Formula; Space group; System; Functional; Remark; Result
In16Co3Ca4; P4/mmm, #123; (1 1 2) slab; ML-r²SCAN; -; surface energy 0.82 J/m2
NaLiCaI4; Pnma; (101) surface; ML-r2SCAN+rVV10; -; ionization energy 6.26 eV
Y(0001)–C(001) (diamond type) interface; -; -; ML-r2SCAN+rVV10 with HSE06 band edges; -; electron barrier 4.23 eV
Ba3In4O12; P-1, #2; Ba_i; ML-HSE06; further charges may be stable; transition level above valence band (0/-1) 2.33 eV